# Surrogate-model predictions for real and hypothetical materials (not simulated directly)

According to ML-RPBE, a (110)-oriented surface of RaGa2B2O7 in No. 63 has a RPBE adsorption energy of CO of -0.23 eV.